Values estimated by a neural network for materials that may not exist.

ML-r²SCAN+rVV10 gives cubic BaO(100)/orthorhombic AlGaN2(100) [wurtzite (11-20)] (remark: this method failed a lab check) a work of separation of 2.1 J/m². ML-r²SCAN+rVV10 predicts that hexagonal Cd(0001)/cubic AlP(110) (remark: this method failed a lab check) has a work of separation of 0.7 J/m². ML-r²SCAN+rVV10 gives cubic SrF2(111)/cubic CdTe(110) (remark: this method failed a lab check) a work of separation of 0.3 J/m². ML-r²SCAN+rVV10 gives I4/mmm Ba2ZrO4(001) on Fm-3m TaN(100) (remark: this method failed a lab check) a work of separation of 1.1 J/m².